Output of a DFT surrogate

ML-r²SCAN+rVV10 with HSE06 band edges predicts that a gadolinium atom occupying a germanium lattice site in hexagonal Cu6GeMoS8 in P6_3mc (remark: further charges may be stable; 4f levels left out) has a transition level above valence band (+1/0) of 0.21 eV.

ML-HSE06 predicts that the point defect Fe_Cd in Cd₂SnSiAs₄ in I4̄, #82 (remark: further charges may be stable) has a transition level above valence band (+1/0) of 0.07 eV.

ML-DD-RSH-CAM predicts that Hf on Ba's site in BaHfN2 in P4/nmm (remark: further charges may be stable) has a transition level above valence band (+1/0) of 2.55 eV.

ML-DD-RSH-CAM gives the point defect Zr_Y in yttrium copper telluride (YCuTe₂) in P3m1, #156 (remark: further charges may be stable) a transition level above valence band (+1/0) of 0.68 eV.

ML-HSE06 predicts that the point defect Nb_Ti in Ba₂Ti₄O₉F₂ in C2/m, #12 (remark: further charges may be stable) has a transition level above valence band (+1/0) of 3.75 eV.

ML-DD-RSH-CAM predicts that the point defect Va_Se in CaLaCuTeSe₂ in Cmcm, #63 (remark: further charges may be stable) has a transition level above valence band (+1/0) of 1.15 eV.

ML-HSE06 gives the point defect Hᵢ in ZnRh₂O₄ spinel (remark: further charges may be stable) a transition level above valence band (+1/0) of 1.91 eV.

ML-HSE06 predicts that Sm on Cu's site in Cu2CdGeTe2Se2 in C2 (remark: further charges may be stable; 4f levels left out) has a transition level above valence band (+1/0) of 0.68 eV.